Machine-learning estimates, not calculations

estimated r2SCAN+rVV10 gives the Co2FeSi(100)/MoN(10-10) interface a separation work of 4.21 J/m².